Properties predicted by machine learning for possibly hypothetical materials (not first-principles results):

Calculations on RbMg2Tl3CrO7 (C2/m) with ML-r²SCAN+rVV10 yield an electron effective mass of 2.10 electron masses.

Calculations on a-Se60Ge27Si13 with ML-r²SCAN+D3 (remark: a learned potential made the glass) yield a predicted gap without tail states of 1.85 eV.

Calculations on ruthenium containing dissolved selenium at 700 kelvin with ML-r²SCAN yield a free energy of segregation to grain boundaries of -1.21 eV.

With ML-r²SCAN, we obtain for the (321) surface of Ca1 Cu9 Zn4 (I4/mcm) a work function of 4.03 eV.